Si0.125Ge0.875/Si0.65625Ge0.25Sn0.09375 on AlAs(001) | ML-HSE06+SOC (remark: this method failed a lab check) | valence band offset ΔEv (positive if lower in Si0.65625Ge0.25Sn0.09375) 0.3 eV